Output of a DFT surrogate for materials that may not exist (not calculations).

Sc2ZnAl7 (space group P4mm) was studied in ML-r2SCAN, where its incompressibility equals 88 GPa.

Within ML-r2SCAN, the neutral point defect V_Mn in MnIrGa (space group P63/mmc) (μ_Mn at the Mn-rich limit) is found to have an energy of formation of 0.96 eV.